{"compound": "In0.5625Al0.4375As0.4375P0.5625/In0.25Al0.4375Ga0.3125As heterojunction, coherently strained to (001)-oriented InP", "method": "ML-HSE06 with spin–orbit coupling", "remark": "this method failed a lab check", "hole barrier from the first layer into the second [eV]": -0.3}
{"compound": "In0.0625Al0.8125Ga0.125As/germanium heterojunction, coherently strained to (110)-oriented In0.3Ga0.7As", "method": "ML-HSE06 with spin–orbit coupling", "remark": "this method failed a lab check", "hole barrier from the first layer into the second [eV]": -1.1}
{"compound": "MgS1−xSex (x = 0.625)/InxAl1−xAs (x = 0.0625) heterojunction, coherently strained to (001)-oriented Hg0.6875Zn0.3125Se", "method": "ML-HSE06 with spin–orbit coupling", "remark": "this method failed a lab check", "hole barrier from the first layer into the second [eV]": -1.7}
{"compound": "In0.875Al0.125As0.6875P0.3125/InxAl1−xP (x = 0.5625) heterojunction, coherently strained to (001)-oriented In0.25Ga0.75As", "method": "ML-HSE06 with spin–orbit coupling", "remark": "this method failed a lab check", "hole barrier from the first layer into the second [eV]": 0.6}
{"compound": "gallium phosphide/AlAs1−xPx (x = 0.125) heterojunction, coherently strained to (001)-oriented In0.25Al0.75As", "method": "ML-HSE06 with spin–orbit coupling", "remark": "this method failed a lab check", "hole barrier from the first layer into the second [eV]": 0.4}
{"compound": "ZnSe1−xTex (x = 0.3125)/InxAl1−xAs (x = 0.25) heterojunction, coherently strained to (001)-oriented GaAs", "method": "ML-HSE06 with spin–orbit coupling", "remark": "this method failed a lab check", "hole barrier from the first layer into the second [eV]": -0.1}
{"compound": "gallium arsenide/InxAl1−xAs (x = 0.125) heterojunction, coherently strained to (001)-oriented InP0.875Sb0.125", "method": "ML-HSE06 with spin–orbit coupling", "remark": "this method failed a lab check", "hole barrier from the first layer into the second [eV]": 0.5}
{"compound": "indium arsenide/InxGa1−xP (x = 0.4375) heterojunction, coherently strained to (001)-oriented AlSb", "method": "ML-HSE06 with spin–orbit coupling", "remark": "this method failed a lab check", "hole barrier from the first layer into the second [eV]": 0.0}
{"compound": "Al0.5Ga0.5As/AlAs0.5P0.5 on GaAs(001)", "method": "ML-HSE06 with spin–orbit coupling", "remark": "this method failed a lab check", "hole barrier from the first layer into the second [eV]": 0.5}
{"compound": "GaAs1−xPx (x = 0.25)/aluminum arsenide heterojunction, coherently strained to (001)-oriented InP", "method": "ML-HSE06 with spin–orbit coupling", "remark": "this method failed a lab check", "hole barrier from the first layer into the second [eV]": 0.5}
{"compound": "InxGa1−xAs (x = 0.25)/GaAs1−xPx (x = 0.0625) heterojunction, coherently strained to (110)-oriented Ge", "method": "ML-HSE06 with spin–orbit coupling", "remark": "this method failed a lab check", "hole barrier from the first layer into the second [eV]": 0.2}
{"compound": "cadmium telluride/CdxMg1−xTe (x = 0.125) heterojunction, coherently strained to (001)-oriented In0.8125Al0.1875Sb", "method": "ML-HSE06 with spin–orbit coupling", "remark": "this method failed a lab check", "hole barrier from the first layer into the second [eV]": 0.6}
{"compound": "Hg0.625Cd0.375S0.3125Se0.6875/zinc telluride heterojunction, coherently strained to (110)-oriented ZnTe", "method": "ML-HSE06 with spin–orbit coupling", "remark": "this method failed a lab check", "hole barrier from the first layer into the second [eV]": -0.4}
{"compound": "germanium/AlAs1−xPx (x = 0.4375) heterojunction, coherently strained to (001)-oriented GaAs", "method": "ML-HSE06 with spin–orbit coupling", "remark": "this method failed a lab check", "hole barrier from the first layer into the second [eV]": 1.4}
{"compound": "Al0.125Ga0.875As0.375P0.625/AlxGa1−xP (x = 0.3125) heterojunction, coherently strained to (001)-oriented AlAs0.3125P0.6875", "method": "ML-HSE06 with spin–orbit coupling", "remark": "this method failed a lab check", "hole barrier from the first layer into the second [eV]": 0.3}
{"compound": "In0.4375Al0.5Ga0.0625As/aluminum phosphide heterojunction, coherently strained to (001)-oriented GaAs", "method": "ML-HSE06 with spin–orbit coupling", "remark": "this method failed a lab check", "hole barrier from the first layer into the second [eV]": 0.8}
{"compound": "GaAs1−xSbx (x = 0.875)/In0.625Al0.375As0.4375P0.5625 heterojunction, coherently strained to (001)-oriented InAs", "method": "ML-HSE06 with spin–orbit coupling", "remark": "this method failed a lab check", "hole barrier from the first layer into the second [eV]": 0.7}
{"compound": "MgS1−xSex (x = 0.875)/GaAs1−xSbx (x = 0.25) heterojunction, coherently strained to (001)-oriented InAs", "method": "ML-HSE06 with spin–orbit coupling", "remark": "this method failed a lab check", "hole barrier from the first layer into the second [eV]": -2.1}
{"compound": "indium arsenide/In0.5Al0.5As0.9375Sb0.0625 heterojunction, coherently strained to (001)-oriented In0.625Al0.375As", "method": "ML-HSE06 with spin–orbit coupling", "remark": "this method failed a lab check", "hole barrier from the first layer into the second [eV]": 0.3}
{"compound": "In0.0625Ga0.9375P0.125Sb0.875/AlxGa1−xSb (x = 0.125) heterojunction, coherently strained to (001)-oriented Al0.9375Ga0.0625Sb", "method": "ML-HSE06 with spin–orbit coupling", "remark": "this method failed a lab check", "hole barrier from the first layer into the second [eV]": 0.0}
{"compound": "gallium arsenide/Ge1−xSnx (x = 0.09375) heterojunction, coherently strained to (001)-oriented InP", "method": "ML-HSE06 with spin–orbit coupling", "remark": "this method failed a lab check", "hole barrier from the first layer into the second [eV]": -0.5}
{"compound": "CdSe1−xTex (x = 0.8125)/Cd0.25Mg0.75Se0.25Te0.75 heterojunction, coherently strained to (001)-oriented CdTe", "method": "ML-HSE06 with spin–orbit coupling", "remark": "this method failed a lab check", "hole barrier from the first layer into the second [eV]": 0.4}
{"compound": "cadmium selenide/InAs1−xPx (x = 0.25) heterojunction, coherently strained to (001)-oriented Zn0.125Cd0.875Se", "method": "ML-HSE06 with spin–orbit coupling", "remark": "this method failed a lab check", "hole barrier from the first layer into the second [eV]": -0.7}
{"compound": "Hg0.3125Cd0.6875Te/Hg0.0625Cd0.4375Mg0.5Te on Zn0.0625Mg0.9375Te(001)", "method": "ML-HSE06 with spin–orbit coupling", "remark": "this method failed a lab check", "hole barrier from the first layer into the second [eV]": 0.5}
{"compound": "GaAs1−xSbx (x = 0.8125)/gallium antimonide heterojunction, coherently strained to (001)-oriented GaAs", "method": "ML-HSE06 with spin–orbit coupling", "remark": "this method failed a lab check", "hole barrier from the first layer into the second [eV]": -0.2}
{"compound": "aluminum nitride/InxGa1−xSb (x = 0.25) heterojunction, coherently strained to (001)-oriented AlSb", "method": "ML-HSE06 with spin–orbit coupling", "remark": "this method failed a lab check", "hole barrier from the first layer into the second [eV]": -1.6}
{"compound": "AlxGa1−xN (x = 0.0625)/In0.3125Al0.4375Ga0.25N heterojunction, coherently strained to (0001)-oriented GaN", "method": "ML-HSE06 with spin–orbit coupling", "remark": "this method failed a lab check", "hole barrier from the first layer into the second [eV]": -0.2}
{"compound": "magnesium sulfide/ZnS1−xSex (x = 0.8125) heterojunction, coherently strained to (001)-oriented In0.0625Ga0.9375As", "method": "ML-HSE06 with spin–orbit coupling", "remark": "this method failed a lab check", "hole barrier from the first layer into the second [eV]": -1.6}
{"compound": "GaAs0.1875P0.8125/GaAs0.0625P0.9375 on GaAs(001)", "method": "ML-HSE06 with spin–orbit coupling", "remark": "this method failed a lab check", "hole barrier from the first layer into the second [eV]": 0.0}
{"compound": "MgxZn1−xO (x = 0.1875)/gallium nitride heterojunction, coherently strained to (0001)-oriented GaN", "method": "ML-HSE06 with spin–orbit coupling", "remark": "this method failed a lab check", "hole barrier from the first layer into the second [eV]": -0.1}
{"compound": "InxGa1−xAs (x = 0.0625)/ZnxCd1−xS (x = 0.1875) heterojunction, coherently strained to (110)-oriented InP", "method": "ML-HSE06 with spin–orbit coupling", "remark": "this method failed a lab check", "hole barrier from the first layer into the second [eV]": 1.5}
{"compound": "magnesium selenide/In0.875Al0.125As0.6875P0.3125 heterojunction, coherently strained to (110)-oriented GaSb", "method": "ML-HSE06 with spin–orbit coupling", "remark": "this method failed a lab check", "hole barrier from the first layer into the second [eV]": -1.7}